Within ML-r2SCAN+rVV10 with HSE06 band edges, a Br(Se) center in orthorhombic BaLu2Se4 (Cmcm, No. 63) (remark: further charges may be stable) is found to have a charge-state transition level (0/1+) referenced to the VBM of 1.77 eV.
A (210)-oriented surface of tetragonal YbPd2Zn9 (I41/amd, No. 141) was studied in ML-DFT (r2SCAN), where its vacuum work function equals 4.03 eV.